Q: What does ML-r²SCAN give for the (001) surface of ErMoO4F (space group C2/m) (from the bulk band edges) (remark: 4f levels left out)?
A: The E_vac − E_VBM is 9.26 eV.

Task: estimate the ML-r²SCAN result for Mg4V2WO12 (space group P21).
Answer: static k value 12.4